# Machine-learning estimates for materials that may not exist

## As1 Ba6 Ru1 [P$\bar{3}$1m, No. 162]
ML-r2SCAN+rVV10 results
spin polarisation at Fermi level: -5 %